amorphous In41Sn26Cu19Zn14 oxide by ML-r2SCAN+rVV10 (remark: a learned potential made the glass) => mass per unit volume 6.53 g cm⁻³
hexagonal LiPd (0001)/cubic CaTe (100) contact by ML-r2SCAN+rVV10 with HSE06 band edges (remark: this method failed a lab check) => barrier height Φ$_{Bn}$ 0.64 eV
β-Al0.25In0.25Ga1.5O3/β-Al1.25Ga0.75O3 on β-Al0.75In0.5Ga0.75O3(010) by an ML model of a dielectric-dependent hybrid + spin-orbit coupling (remark: this method failed a lab check) => valence-band edge of β-Al$_{0.25}$In$_{0.25}$Ga$_{1.5}$O$_3$ above that of β-Al$_{1.25}$Ga$_{0.75}$O$_3$ 0.08 eV
Pd$_3$CoY$_2$ (R$\bar{3}$m), (02$\bar{2}$1) facet by ML-r²SCAN => work function φ 3.55 eV
amorphous SiO₂-Y₂O₃-Ta₂O₅ (20.3 mol% Y₂O₃ and 10.5 mol% Ta₂O₅, balance SiO₂) by an ML model of a learned potential => density (d) 4.10 g cm⁻³
RhCuGe (Pnma), (011) facet by ML-r2SCAN+rVV10 => work function φ 4.74 eV
RbBr$_3$ (R$\bar{3}$m) by ML-HSE => predicted VBM–CBM gap 2.95 eV
ScInO$_2$ (Amm2) by ML-r2SCAN+rVV10 => heat of formation -2.67 eV atom⁻¹
a-Si$_{0.88}$Y$_{0.09}$Ta$_{0.03}$O$_{1.222}$N$_{0.499}$ by ML-r²SCAN (remark: a learned potential made the glass) => predicted band gap including tail states 3.26 eV
a-Al$_{0.48}$Si$_{0.39}$La$_{0.13}$O$_{1.212}$N$_{0.322}$ by an ML model of a learned potential => density (d) 3.38 g cm⁻³
Al$_2$Ca$_5$Sb$_6$ (Pbam) by ML-DD-RSH-CAM with spin-orbit coupling => predicted VBM–CBM gap 0.65 eV
Pt3Ta on amorphous SiO2 by ML-r²SCAN (remark: a learned potential made the glass; this method failed a lab check) => metal gate effective work function 4.69 eV
RhSbS (P2$_1$3) by ML-r2SCANh => heat of formation -0.74 eV atom⁻¹
Hg$_3$Mg$_9$Y$_8$P$_{16}$ (Pmc2$_1$), (101) facet, from the bulk band edges by ML-HSE => E$_{vac}$ − E$_{VBM}$ 4.52 eV
Ba5Mg4Ga (P4/mmm) by ML-r²SCAN => heat of formation -0.11 eV atom⁻¹
RuRhAcO$_6$ (P312) by ML-r²SCAN => heat of formation -1.82 eV atom⁻¹
Co$_3$Ir/a-Al$_2$O$_3$ stack by ML-r²SCAN (remark: a learned potential made the glass) => unrelaxed W$_{sep}$ 1.75 J/m2
ML PdSe$_2$ in contact with RuAl (110) by ML-r2SCAN+rVV10 with HSE06 band edges (remark: this method failed a lab check) => barrier height Φ$_{Bn}$ 1.00 eV
Ima2 Ba2In2O5(100) on Pnma YCuS2(100) by ML-r2SCAN+rVV10 with HSE06 band edges => valence-band edge of Ba$_2$In$_2$O$_5$ above that of YCuS$_2$ -0.30 eV
Cr$_8$TaLi$_2$Na$_7$O$_{27}$ (C2/m) by ML-HSE => predicted VBM–CBM gap 2.93 eV
amorphous Hf84Mg7Ta5Ti4 oxide by ML-r2SCAN+rVV10 (remark: a learned potential made the glass) => mass per unit volume 8.98 g cm⁻³
In$_2$V$_2$Ge (P$\bar{3}$m1), (0001) facet by ML-r²SCAN => work function φ 4.24 eV
Ba2PtGa2 (C2/m) by ML-r²SCAN => heat of formation -0.66 eV atom⁻¹
Ni$_3$Cu$_3$Na$_4$Te$_2$O$_{16}$ (Cm), neutral V$_{O}$ center, oxygen-rich environment by ML-r²SCAN => E$_f$ 1.10 eV